# Machine-learning estimates for possibly hypothetical materials (not simulated directly)

Crystal & Space group & Theory & B0 [GPa] \\
\hline
Cr4Sb2O9 & Pbcn & ML-DFT-PBEsol & 144 \\
tetragonal LuMoSi & P4/nmm, No. 129 & ML-DFT-r2SCAN & 129 \\